Output of a DFT surrogate:

ML-r2SCAN with HSE06 band edges run on MnAs/GaN(0001̄) interface (remark: this method failed a lab check) finished: barrier height ΦBn = 0.93 eV
ML-r2SCAN+rVV10 run on tetragonal CuGaSe₂(101) covered by tetragonal Ti₅Se₄(110) (remark: this method failed a lab check) finished: ideal work of separation = 0.68 J/m²
ML-r2SCAN meta-GGA run on MgCdSeS in R3m finished: r2SCAN high-frequency relative permittivity = 4.98
ML-r2SCAN with HSE06 band edges run on Cd₂SnSiP₄ in I4̄, substitutional yttrium impurity at the cadmium site (Y(Cd)) (remark: further charges may be stable) finished: charge-state transition level (+1/0) referenced to the VBM = 1.82 eV
ML-r2SCAN meta-GGA run on Pt4Cu3Mg in I4/mmm, (001) surface finished: work function φ = 4.65 eV
ML-r2SCAN meta-GGA run on amorphous Ni75B10P15 (remark: a learned potential made the glass) finished: ΔE_form = -0.24 eV atom⁻¹
ML-r2SCAN+rVV10 with HSE06 band edges run on SbAsO₄ in P2₁/m, substitutional tin impurity at the antimony site (Sn(Sb)), in the growth that favours it most (remark: further charges may be stable) finished: formation energy (EF = Eg/2) = 1.27 eV
ML-HSE06 + spin-orbit coupling run on GaP/In0.3125Al0.25Ga0.4375N on In0.125Ga0.875N(0001) (remark: this method failed a lab check) finished: valence band step from the second layer to the first layer = 0.57 eV
ML-r2SCAN+rVV10 with HSE06 band edges run on Fm-3m Au(111) on R-3 CaSnO3(0001) (remark: this method failed a lab check) finished: barrier height ΦBn = 2.89 eV
ML-r2SCAN+rVV10 run on BiSnO3 in R-3, (11-20) surface finished: ionisation energy = 5.14 eV
ML-r2SCAN meta-GGA run on Y₄SnBiN₂ in P6̄m2 finished: plasma frequency ωp = 4.25 eV
ML-r2SCAN+rVV10 run on Ge₂₆As₄₆Se₂₈ glass (at.%) (remark: a learned potential made the glass) finished: ΔE_form = -0.01 eV atom⁻¹